Estimated by a model fitted to DFT

surrogate HSE06 run on bixbyite In₂O₃, substitutional Zn on the In site neighboring substitutional S on the O site (Zn(In)–S(O)) finished: association energy (S(O)²⁺ + Zn(In)⁻ -> (S(O)-Zn(In))⁺, positive if bound) = 1.71 eV
estimated HSE06 run on α-Al₂O₃, substitutional Ti on the Al site neighboring substitutional Be on the Al site (Ti(Al)–Be(Al)) (remark: shallow levels aren't counted) finished: ε(-/2-) − Ev = 6.82 eV
estimated HSE06 run on monoclinic HfO2 [P21/c], B on Hf's site next to Lu on Hf's site finished: association energy (B(Hf)⁺ + Lu(Hf)⁰ -> (B(Hf)-Lu(Hf))⁺, positive if bound) = 1.33 eV
ML-predicted HSE06 run on 4H-SiC [P63mc], B on Si's site next to Cl on Si's site (remark: shallow levels aren't counted) finished: ε(2+/+) − Ev = 1.28 eV